Room-temperature ML-estimated thermal conductivity κ of Ca1.004Mg0.7365Mn0.003Fe0.011Ni0.2455C2O6: 1.8 W/(m K)